Crystal	Symmetry	Theory	Result
trigonal MnO$_3$Sn$_2$SrTe	P$\bar{3}$m1	ML-r2SCAN+rVV10	effective mass of holes in the c direction 7.9 m_0
GeZn2	R-3m	ML-r2SCAN+D4	electronic density of states at the Fermi level N(E$_F$) 0.216 per eV per atom